Estimates for ideal, clean interfaces

[estimated r2SCAN+rVV10] Mo(110)/Sr2TiO4(001) (K2NiF4 structure) interface (remark: this method failed a lab check: a work of adhesion's change between two substrates): work of separation = 1.32 J/m²
[estimated r2SCAN+rVV10] I41/a AgTcO4(001) on P4/mbm RbAlF4(001): work of separation = 0.18 J/m²
[estimated r2SCAN+rVV10] Fm-3m Au(110) on P-4m2 Si3Ge(112) [diamond structure (110)] (remark: this method failed a lab check: work of separation): work of separation = 2.36 J/m²
[estimated r2SCAN+rVV10] TlCl(110)/Gd2O3(110): work of separation = 1.01 J/m²
[estimated r2SCAN+rVV10] P63/mmc PdTe(10-10) on Cmc21 Sr2Nb2O7(010) (remark: this method failed a lab check: work of separation): work of separation = 0.28 J/m²
[estimated r2SCAN+rVV10] MgPd(110)/BeTe(110) (remark: this method failed a lab check: work of separation): work of separation = 1.09 J/m²
[estimated r2SCAN+rVV10] Pm-3m TiIr3(100) on P4/mmm FePt(001): work of separation = 6.81 J/m²
[estimated r2SCAN+rVV10] LaNi2(111)/CuPN2(100) (remark: this method failed a lab check: work of separation): work of separation = 4.04 J/m²
[estimated r2SCAN+rVV10] Pm-3n V3Sb(110) on I4/mmm In(110): work of separation = 3.18 J/m²
[estimated r2SCAN+rVV10] Pm-3n Cr3Si(100) on P63/mmc SrAgP(10-14) (remark: this method failed a lab check: work of separation): work of separation = 1.94 J/m²
[estimated r2SCAN+rVV10] P63/mmc Mg(10-11) on P21/m HfTe3(001): work of separation = 0.92 J/m²
[estimated r2SCAN+rVV10] I4/mmm Gd2BiO2(101) on C2/c GdNbO4(010) (remark: this method failed a lab check: work of separation): work of separation = 0.77 J/m²
[estimated r2SCAN+rVV10] hexagonal NbN(10-11)/SrMg2As2(0001) (remark: this method failed a lab check: work of separation): work of separation = 2.12 J/m²
[estimated r2SCAN+rVV10] PrHg(110)/NiAs(10-10): work of separation = 2.08 J/m²
[estimated r2SCAN+rVV10] In4Sn3O12(100)/CuAlS2(110): work of separation = 1.02 J/m²
[estimated r2SCAN+rVV10] AuZn(100)/Te2SO7(010) (remark: this method failed a lab check: work of separation): work of separation = 0.5 J/m²
[estimated r2SCAN+rVV10] Zr5Al3C(10-11)/TiO(001): work of separation = 2.9 J/m²
[estimated r2SCAN+rVV10] P63/mmc RhTe(10-11) on Pm-3m NbRh3(100): work of separation = 3.42 J/m²
[estimated r2SCAN+rVV10] IrGe4(0001)/Bi2Te2S(0001) (remark: this method failed a lab check: work of separation): work of separation = 0.52 J/m²
[estimated r2SCAN+rVV10] Fm-3m Cu(110) on P-3m1 SrZn2As2(0001) (remark: this method failed a lab check: work of separation): work of separation = 2.17 J/m²
[estimated r2SCAN+rVV10] Pt(111)/ZrCoBi(110) (remark: this method failed a lab check: work of separation): work of separation = 3.66 J/m²
[estimated r2SCAN+rVV10] Pnma Ru2Si(010) on Fd-3m YPt2(100): work of separation = 3.43 J/m²
[estimated r2SCAN+rVV10] F-43m BeSe(100) on Cmcm CaSO4(010): work of separation = 0.65 J/m²
[estimated r2SCAN+rVV10] InTe(100)/Sc2O3(100) (remark: this method failed a lab check: work of separation): work of separation = 0.85 J/m²